Crystal  Method  Remark  W_sep [J/m²]
two-layer Sb2ISe2 slab  ML-r2SCAN+rVV10  this method failed a lab check  0.29
two-layer LiTe2Br slab  ML-r2SCAN+rVV10  this method failed a lab check  0.31
two-layer LiZr2O4(OH) slab  ML-r2SCAN+rVV10  this method failed a lab check  0.48
two-layer NbOsTe4 slab  ML-r2SCAN+rVV10  this method failed a lab check  0.37
two-layer CrAsS4 slab  ML-r2SCAN+rVV10  this method failed a lab check  0.26
two-layer YSbS4 slab  ML-r2SCAN+rVV10  this method failed a lab check  0.25
two-layer TaNi2Te2 slab  ML-r2SCAN+rVV10  this method failed a lab check  0.37
two-layer Zr5As2Te4 slab  ML-r2SCAN+rVV10  this method failed a lab check  0.38
two-layer NaSnPO3F(OH) slab  ML-r2SCAN+rVV10  this method failed a lab check  0.57
two-layer ThNbS4 slab  ML-r2SCAN+rVV10  this method failed a lab check  0.29
two-layer TaTe2 slab  ML-r2SCAN+rVV10  this method failed a lab check  0.41
two-layer Nb2AgS4 slab  ML-r2SCAN+rVV10  this method failed a lab check  0.41